Estimated by a model fitted to DFT

## baddeleyite (zirconium oxide), Cu_{Zr}-N_{O} complex
ML-predicted HSE06 results
remark: shallow levels aren't counted
transition level above valence band (+4/+3): 1.03 eV

## zinc-blende gallium(III) arsenide in F-43m, no. 216, C–vacancy pair moving on the Ga sublattice, charge state -2
ML-r2SCAN results
migration barrier: 2.89 eV

## monoclinic HfO2 in P21/c, Ba on Hf's site next to La on Hf's site
ML-estimated HSE06 results
remark: shallow levels aren't counted
transition level above valence band (+1/0): 0.48 eV

## wurtzite AlN in P63mc, As on N's site next to Fe on Al's site
ML-predicted HSE06 results
remark: shallow levels aren't counted
transition level above valence band (+3/+2): 0.41 eV

## low quartz (silicon dioxide), Te_{O}-V_{O} complex
estimated HSE06 results
remark: shallow levels aren't counted
transition level above valence band (0/-1): 7.16 eV

## In2O3 in Ia-3, W migration by the interstitial mechanism, bixbyite, charge +6
ML-r2SCAN results
migration barrier: 1.76 eV

## wurtzite GaN in P63mc, S on N's site next to W on Ga's site
estimated HSE06 results
remark: shallow levels aren't counted
transition level above valence band (+3/+2): 1.05 eV

## zinc-blende ZnSe in F-43m, N on Se's site next to O on Se's site
ML-predicted HSE06 results
binding energy (positive if they attract) (between neutral defects): 0.1 eV

## zirconium orthosilicate (ZrSiO4) in I41/amd, no. 141, In_{Zr}-Nb_{Si} complex
estimated HSE06 results
binding energy (positive if they attract) (Fermi level at the valence band's top): 0.04 eV

## HfZrO4 in Pc, Sr on Hf's site next to W on Hf's site, an ordered alloy
ML-estimated HSE06 results
binding energy (positive if they attract) (Sr_Hf(-2) + W_Hf(-4) → Sr_Hf–W_Hf(-6)): -0.77 eV

## 3C-carborundum in F-43m, no. 216, Ge_{Si}-Pt_{Si} complex
ML-predicted HSE06 results
remark: shallow levels aren't counted
transition level below conduction band (+1/0): 1.9 eV

## rhombohedral perovskite lanthanum aluminum oxide, Ti_{Al}-Y_{Al} complex
ML-predicted HSE06 results
binding energy (positive if they attract) (Ti_Al(0) + Y_Al(0) → Ti_Al–Y_Al(0)): 0.06 eV